# Properties predicted by machine learning for real and hypothetical materials (not first-principles results)

With ML-DFT-r2SCAN, we obtain for Li in Pt at 700 K a free energy change per solute atom on segregation from the bulk to grain boundaries of 0.0 eV.
With ML-r2SCAN with HSE06's shift, we obtain for Se44Te26As22S8 glass (remark: a learned potential made the glass; this method failed a lab check) a predicted optical gap E<sub>opt</sub> from Tauc extrapolation of 1.0 eV.
Calculations on Ca migration by the vacancy mechanism in CaGa2Se4 [I-4] (charge: 1, path: the easiest) with ML-r2SCAN on a learned potential's paths yield an E<sub>mig</sub> of 0.9 eV.
Calculations on CaTeO<sub>3</sub> (calcium tellurite) [#14] with ML-DFT-r2SCAN yield a m<sub>h</sub> of 4 m₀.